Surrogate-model predictions for known or invented materials (not first-principles results):

potassium strontium aluminum fluoride KSrAlF₆ in Pm, monoclinic by ML-r2SCAN → mean electron effective mass 0.57 electron masses
AlGaN (Al content 81.25%)/In₀.₁₂₅Al₀.₁₂₅Ga₀.₇₅N grown on GaN(0001) by ML-HSE06+SOC (remark: this method failed a lab check) → electron barrier from the first layer into the second -1.23 eV